{"compound": "amorphous Si81Mg19 oxynitride with 28% N", "method": "ML-r²SCAN", "remark": "a learned potential made the glass", "dielectric constant κ (static)": 6.4}